Estimated by a model fitted to DFT

When the nearest-neighbour pair of one Bi atom in place of a host C atom and N on the C sublattice in diamond is calculated with estimated HSE06 (remark: shallow levels aren't counted), the transition level above valence band (+2/+1) is 1.7 eV. We ran estimated HSE06 on the Re_Zr-V_O pair in monoclinic ZrO2 [P21/c] (remark: shallow levels aren't counted) and found that its ε(+4/+3) above the valence band maximum is 2.36 eV.